Estimates, from a fitted model

Table. ML-estimated energy of formation [eV/atom].
Eu₃Ga₉Ru, -0.54
GdO₃Rh, -2.45
As₃Fe₂Ga, -0.28
Fd-3m CsO₂Sc, -2.98
Ca₄RuSe₇Sr, -1.71
Br₃Cu, -0.39
CCo₂N, 0.11
Y3Si, -0.55
AlPrSCl4, -2.21
Cl₄N₅, 0.25
Cl₆LaNaRb₂, -2.44
GeO₆Ti₂, -2.82
AuP₅, -0.08
C₆Co₂₃, 0.08
Cs₄Er₂Ir₂O₁₅W₂, -2.29
BrF₃Pd, -1.02
Ga₂Ge₄Mo₃Se₆Te₇, -0.42
O₄Pb, -0.45
CdSb₂, -0.03
NbGa2, -0.32
Ga₇K, -0.13
Br₄Cl₄Ge₃, -0.83
Ga₃H₁₅La₂, -0.19
O₇WY₃, -3.41